To the reader: each result here is what a machine-learned model estimates the named functional would give, not a calculation or measurement. Some random noise has been added.

This section concerns interstitial H next to interstitial O in MgO (Fm-3m), whose binding energy (positive if they attract) (between neutral defects) in ML-predicted DFT-HSE06 is 4.70 eV.
With ML-predicted DFT-HSE06, the binding energy (positive if they attract) (between neutral defects) for a nearest-neighbor Pt_{Si}–V_{C} pair in 4H-SiC is 5.87 eV.
The ML-predicted DFT-HSE06 functional places the attachment energy (one extra neutral interstitial joining a neutral cluster, positive if bound) for one vanadium atom in an interstitial position trapped by a cluster of one Sb substituted next to a vacancy in diamond cubic Si (Fd$\bar{3}$m, no. 227) at 2.55 eV.
Applied to an extra Pt atom between lattice sites at the interface of Mo3Si on Si (110) (remark: an idealized interface), ML-predicted DFT-r2SCAN gives the segregation energy per dopant atom as -3.2 eV.
The ML-predicted r²SCAN+rVV10 prediction for the relaxed work of adhesion of Mo (110) in contact with YF3 (010) across an interface containing a sheet density of 1.1e15 Al atoms per cm² (remark: this method failed a lab check: a work of adhesion's change between two substrates) is 0.88 J/m².
Method: ML-predicted DFT-HSE06; property: pair binding energy (isolated defects minus complex) for neutral pair from neutral constituents; structure: substitutional Zn paired with a vanadium interstitial in diamond cubic silicon (Fd-3m); value: about 2.17 eV.
For the pair binding energy (neutral defects, isolated defects minus complex) of Br on O's site next to Na on Hf's site in HfO2 (Pca21), ML-predicted DFT-HSE06 yields 6.6 eV.
ML-predicted DFT-r2SCAN interfacial segregation energy (energy at the preferred interface site, taking the semiconductor interior as zero) for substitutional Be on the Si site in the interfacial region of Nb3Au2/SiGe (110) (remark: an idealized interface): -1.21 eV.
We report the ML-predicted r²SCAN+rVV10 work of separation (relaxed separated slabs minus the joined interface, per unit area, with the impurity on its preferred side) for the CuPd (110)/ZnGa2O4 (001) interface with H at 5.8 atoms per nm² (remark: this method failed a lab check: a work of adhesion's change between two substrates) as about 0.94 J/m².
Next is a C–Na defect pair (C_i–Na_Si) in zinc-blende Si0.5Ge0.5 (No. 216, an ordered alloy), where ML-predicted DFT-HSE06 puts the association energy for neutral pair from neutral constituents (positive if bound) at 2.6 eV.
The ML-predicted DFT-HSE06 value of the binding energy (neutral pair from neutral constituents, energy released on pairing) for the Cd(Ga)–F(i) pair in wurtzite gallium nitride (#186) is 1.17 eV.
The short answer is that the ML-predicted DFT-r2SCAN interfacial work of separation (both surfaces relaxed, impurity retained by the one that binds it more strongly) for Ir (111) bonded to Ti-terminated Ti5Si3 (10-11) with Cr at a coverage of 0.47 ML in between (remark: not checked against measurements) is 4.88 J/m².
If you need the relaxed interfacial work of separation for Hf-terminated SrHfO3 (010) covered first with H at 13.0 atoms per nm² and then with Re (0001) (remark: this method failed a lab check: a work of adhesion's change between two substrates), ML-predicted r²SCAN+rVV10 gives about 0.4 J/m².
With ML-predicted DFT-HSE06, the binding energy of the complex for neutral defects (isolated defects minus complex) for the Fe-Nb pair (Fe_Si–Nb_i) in HfSiO4 (I41/amd, No. 141) is 7.2 eV.
Based on ML-predicted DFT-HSE06, the E_b for neutral defects (energy released on pairing) for La on Si's site next to Zr on Si's site in zinc-blende SiGe (F-43m, an ordered alloy) is estimated at 1.9 eV.
We report the ML-predicted DFT-r2SCAN relaxed work of separation (impurity left on the energetically preferred surface) for W (110) on Ta2C (01-11) with 4.6e14 atoms/cm² of Ti between them (remark: not checked against measurements) as 3.1 J/m².
With the ML-predicted DFT-HSE06 functional, the association energy (energy released on pairing, with all species neutral) for Si occupying one Se site and one B atom in place of a host W atom side by side in ML WSe2 works out to 2.1 eV.
The ML-predicted DFT-HSE06 prediction for the binding energy (positive if they attract) (between neutral defects) of O on Si's site next to interstitial Pt in zinc-blende SiGe (F-43m, an ordered alloy) is about 1.6 eV.
